ML-r2SCAN meta-GGA gives the (021) surface of LiGa8Si3BO20 [C2/c] a γ_surf of 1.16 J/m2.

ML-r2SCAN meta-GGA gives the (1 0 0) face of BaZnSnO4 [No. 41] a γ_surf of 0.74 J/m2.